Learned estimates of DFT results for possibly hypothetical materials:

the interface of InGaN (25% In) with In₀.₀₆₂₅Al₀.₆₂₅Ga₀.₃₁₂₅N on GaN(101̄0) was studied in ML-HSE06 + spin-orbit coupling (remark: this method failed a lab check), where its electron barrier from the first layer into the second equals 1.05 eV.
Within ML-HSE06 + spin-orbit coupling, the interface of CdSeTe (68.75% Te) with ZnMgTe (31.25% Zn) on MgS₀.₃₁₂₅Te₀.₆₈₇₅(001) (remark: this method failed a lab check) is found to have an electron barrier from the first layer into the second of 1.15 eV.
Within ML-HSE06 + spin-orbit coupling, the interface of Ge with AlGaAs (93.75% Al) on GaAs(001) (remark: this method failed a lab check) is found to have an electron barrier from the first layer into the second of 0.01 eV.
the interface of GaSb with Al₀.₉₃₇₅Ga₀.₀₆₂₅As₀.₀₆₂₅P₀.₉₃₇₅ on GaAs(001) was studied in ML-HSE06 + spin-orbit coupling (remark: this method failed a lab check), where its electron barrier from the first layer into the second equals -0.39 eV.
the interface of In₀.₁₈₇₅Ga₀.₈₁₂₅As₀.₁₈₇₅Sb₀.₈₁₂₅ with CdSe on In₀.₁₂₅Al₀.₈₇₅Sb(001) was studied in ML-HSE06 + spin-orbit coupling (remark: this method failed a lab check), where its electron barrier from the first layer into the second equals -0.23 eV.
the interface of Al₀.₃₁₂₅Ga₀.₆₈₇₅As₀.₈₇₅Sb₀.₁₂₅ with Al₀.₅Ga₀.₅As₀.₇₅P₀.₂₅ on GaAs(001) was studied in ML-HSE06 + spin-orbit coupling (remark: this method failed a lab check), where its electron barrier from the first layer into the second equals -0.01 eV.
Within ML-HSE06 + spin-orbit coupling, the interface of InGaAs (56.25% In) with In₀.₅Ga₀.₅As₀.₁₈₇₅P₀.₈₁₂₅ on In₀.₆₂₅Al₀.₃₇₅As(001) (remark: this method failed a lab check) is found to have an electron barrier from the first layer into the second of 0.44 eV.
Within ML-HSE06 + spin-orbit coupling, In0.125Ga0.875As/AlAs0.875Sb0.125 on GaAs(001) (remark: this method failed a lab check) is found to have an electron barrier from the first layer into the second of 0.19 eV.
Within ML-HSE06 + spin-orbit coupling, the interface of In₀.₄₃₇₅Ga₀.₅₆₂₅As₀.₄₃₇₅Sb₀.₅₆₂₅ with Zn₀.₈₁₂₅Mg₀.₁₈₇₅S₀.₃₇₅Te₀.₆₂₅ on Si₀.₅Ge₀.₅(110) (remark: this method failed a lab check) is found to have an electron barrier from the first layer into the second of 0.57 eV.
Within ML-HSE06 + spin-orbit coupling, AlAs0.5625P0.4375/In0.125Ga0.875As0.5625P0.4375 on GaP(001) (remark: this method failed a lab check) is found to have an electron barrier from the first layer into the second of 0.50 eV.
Within ML-HSE06 + spin-orbit coupling, CdTe/In0.4375Al0.5625As0.125Sb0.875 on InP0.25Sb0.75(001) (remark: this method failed a lab check) is found to have an electron barrier from the first layer into the second of 0.11 eV.
Within ML-HSE06 + spin-orbit coupling, GaP/In0.5Ga0.5P on GaAs(001) (remark: this method failed a lab check) is found to have an electron barrier from the first layer into the second of 0.15 eV.